Rough figures, taken from calculations and perturbed at random

crystal & symmetry & system & theory & remark & result \\
\hline
ZrSiO4 & - & diffusing Na interstitials, q = +1, zircon-type & approximate r2SCAN & - & migration enthalpy (along [0 0 1]) 0.49 eV \\
InGaAs2 & P-4m2 & interstitial Al atom, q = +3, ordered zinc-blende & approximate HSE06 & - & migration barrier (within the (0 0 1) plane) 1.39 eV \\
ZnTe & F-43m & interstitial In in charge state +3, zinc-blende & approximate HSE06 & In r2SCAN a form with the displaced host atom further from the guest, or the host further rearranged, lies up to 0.9 eV below the lowest compact form & migration barrier (in all three dimensions) 0.6 eV \\
TiO2 & I41/amd & H migration by the interstitial mechanism, anatase, charge +1 & approximate r2SCAN & - & hopping barrier for long-range diffusion (within the (0 0 1) plane) 0.41 eV \\
ZnS & F-43m & vacancy-mediated titanium diffusion, zinc-blende, on Zn's site, paired with a vacancy of Zn, charge 0 & approximate r2SCAN & - & migration barrier (in all three dimensions) 1.29 eV \\
polar orthorhombic HfO2 & - & interstitial As in charge state +5 & approximate HSE06 & - & migration energy (along [0 0 1]) 2.79 eV \\
β-Si3N4 & - & Cr(i) in charge state +2, unpaired electrons: 4 & approximate HSE06 & - & energy barrier for diffusion (excluding formation) (along [0 0 1]) 0.66 eV \\
GeO2 & P42/mnm & interstitial Sb diffusion, rutile, charge +3 & approximate HSE06 & - & migration enthalpy (in all three dimensions) 2.32 eV \\
ZrO2 & - & In in interstitial configuration carrying total charge +3, monoclinic & approximate HSE06 & - & migration barrier (within the (-1 0 2) plane) 1.65 eV \\
InP & F-43m & Mo(i)^+1, zinc-blende, unpaired electrons: 5 & approximate HSE06 & The test that the top is a first-order saddle didn't settle & migration barrier (in all three dimensions) 1.09 eV \\
YOF & R-3m & interstitial S atom in charge state -2, rhombohedral & approximate HSE06 & In r2SCAN a form with the displaced host atom further from the guest, or the host further rearranged, lies up to 0.2 eV below the lowest compact form & migration barrier (within the (0 0 1) plane) 0.98 eV \\
SnO2 & - & Zr_Sn–V_Sn pair carrying total charge -4, rutile & approximate HSE06 & - & kinetic barrier to long-range diffusion (in all three dimensions) 3.35 eV \\
HfSiO4 & I41/amd & vanadium migration by the interstitial mechanism, zircon-type, charge +2, unpaired electrons: 3 & approximate HSE06 & - & migration energy barrier along the [0 0 1] direction 1.09 eV \\
La2O3 & - & interstitial Ta atom [+5], hexagonal & approximate HSE06 & - & diffusion barrier (within the (0 0 1) plane) 1.69 eV \\
garnet Y3Al5O12 & - & Si_int with charge +4 & approximate r2SCAN & - & activation energy for migration (in all three dimensions) 1.57 eV \\